Input parameters for CsAg0.05F0.95: ML-estimated high-frequency dielectric constant = 1.9